Properties predicted by machine learning (not first-principles results)

ML-r2SCAN run on La2H2TeS (P-3m1, no. 164) finished: B_0 = 67 GPa
ML-r2SCAN run on In4PdCoSr2 (Amm2, no. 38) finished: B_0 = 49.1 GPa
ML-PBEsol run on AlDy2N3 (Immm, no. 71) finished: B_0 = 187 GPa
ML-r2SCAN run on Zr4PtSi4 (C2/m) finished: B_0 = 163 GPa